In place of calculations or measurements, all entries below give a machine-learned model's estimate of what the named method would yield. Some random noise has been added.

The ML-HSE06 value of the defect-pair binding energy for a single Fe adatom and a single Ti atom replacing Mo in adjacent positions in the 1L MoSe2 lattice (remark: all defects neutral) is about 2.4 eV.
This section concerns an interstitial F atom in the interfacial region of HfOs (relaxed from COD 1523505)/Si (110) (remark: an idealized interface), whose interface segregation energy (referenced to the dopant inside the semiconductor, negative if the best interface site attracts it) in ML-r2SCAN is -1.28 eV.
Question: For Pt (001)/NaTaO3 (120) (orthorhombic perovskite structure) with O at a coverage of 2/3 ML between film and substrate (remark: not checked against measurements), what is the film-substrate work of separation (including relaxation, with the impurity remaining on the surface where it is more stable) in ML-r2SCAN? Answer: 0.32 J m-2.
The ML-HSE06 overall cluster binding energy (all species neutral, positive when more stable than the fully separated parts) for a vacant site bordered by one P and two B in substitutional positions in elemental silicon (Si) is 3.22 eV.
Property: relaxed separation work (lower of the values for leaving the impurity on the film or on the substrate); system: the Ag (111)/RuO2 (110) (rutile structure) boundary decorated with an amount of Cl equivalent to 0.40 ML (remark: not checked against measurements); ML-r2SCAN value: about 0.4 J m-2.
The ML-r2SCAN best-site segregation energy (interface minus semiconductor interior) for C substituting for Si at the interface between WGe2 and Si (110) (remark: an idealized interface) is -0.6 eV.
Modelling substitutional In on the Si site placed at the CrGe-on-Si (111) interface (remark: an idealized interface) with ML-r2SCAN, one finds that the segregation energy (final minus initial energy as the dopant leaves the semiconductor interior for the best interface site) is -1.3 eV.
This section concerns substitutional Ni on the Si site adjacent to Fe at an interstitial site (Ni_Si–Feᵢ) in zinc-blende SiGe (long-range-ordered alloy), whose binding energy E_b (isolated defects minus complex) for neutral pair from neutral constituents in ML-HSE06 is 1.5 eV.
This section concerns the titanium interstitial next to the niobium interstitial (Ti_i–Nb_i) in monoclinic zirconia, whose binding energy for neutral defects (positive means attraction) in ML-HSE06 is -0.1 eV.
For the Au/SiGe (001) heterointerface hosting Se at a site normally held by Si (remark: an idealized interface), we find the ML-r2SCAN interfacial segregation energy to be -1.4 eV.
For the Os (0001)/W-ended WC (0001) (tungsten carbide structure) boundary decorated with 0.62 ML of O (remark: this method has passed no lab check, and failed one on pairs that react), the relaxed adhesion energy (work per area to split the interface, minimized over which surface keeps the impurity) at the ML-r2SCAN+rVV10 level of theory is 1.8 J m-2.
